Predictions of a model fitted to DFT for known or invented materials (not simulated directly).

Calculations on N on the Se site in BiIrSe (space group P2₁3, #198) with ML-HSE06 (remark: further charges may be stable) yield a charge-state transition level (0/+1) referenced to the VBM of 0.43 eV.